Machine-learning estimates, not calculations

| compound | space group | system | functional | remark | result |
|---|---|---|---|---|---|
| α-Al2O3 | - | nearest-neighbour configuration of S occupying one O site and one Te atom in place of a host O atom | ML-HSE06 | - | binding energy of the complex formed via S_O(0) + Te_O(+1) → S_O–Te_O(+1) 0.95 eV |
| Hf0.5Zr0.5O2 in hafnia's polar orthorhombic form, with Hf and Zr in alternate (001) planes | - | single W atom replacing Hf next to Ti on the Hf sublattice | ML-HSE06 | - | binding energy of the -2 complex -0.01 eV |
| polar orthorhombic HfO2 | - | extra, interstitial Fe atom next to an extra, interstitial O atom | ML-estimated HSE06 | - | pair binding energy (Fe_i(+4) + O_i(0) → Fe_i–O_i(+4)) 0.32 eV |
| α-quartz GeO2 | P3121 | nearest-neighbor pair of Si substituting for Ge and a Ba atom occupying a Ge site | ML-estimated HSE06 | - | binding energy (attraction positive) for Ba_Ge(-1) + Si_Ge(0) → Ba_Ge–Si_Ge(-1) 0.6 eV |
| Ga2O3 | C2/m | interstitially diffusing Si in the 0 charge state, β-phase | estimated HSE06 | - | activation energy for migration 0.66 eV |
| β-Si3N4 | - | one P atom in place of a host Si atom as a nearest neighbour of interstitial Li | ML-HSE06 | shallow levels aren't counted | transition level above valence band (0/-2) 4.36 eV |
| HfSiO4 | I41/amd | Sc on Si's site next to a vacancy of Si | ML-estimated HSE06 | shallow levels aren't counted | ε(+1/0) referenced to the valence band edge 0.82 eV |
| rhombohedral LaAlO3 | - | W interstitial carrying total charge +3 | ML-predicted r2SCAN | - | rate-limiting migration barrier 2.27 eV |
| diamond cubic Si | Fd-3m | Ag substituting for Si next to Bi replacing a Si atom | ML-estimated HSE06 | - | binding energy associated with Ag_Si(-1) + Bi_Si(+1) → Ag_Si–Bi_Si(0) 0.84 eV |
| rutile TiO2 | - | P_O-Sc_Ti pair | surrogate HSE06 | shallow levels aren't counted | +4/-2 charge-state transition energy above the VBM 2.18 eV |
| zinc-blende SiC | - | nearest-neighbor pair of interstitial F and Ni substituting for Si | ML-predicted HSE06 | - | binding energy when E_F lies at mid-gap 0.93 eV |
| alpha-BeO | - | single N atom replacing O directly beside a single W atom replacing Be | estimated HSE06 | - | binding energy (positive if they attract) (N_O(0) + W_Be(+3) → N_O–W_Be(+3)) 1.02 eV |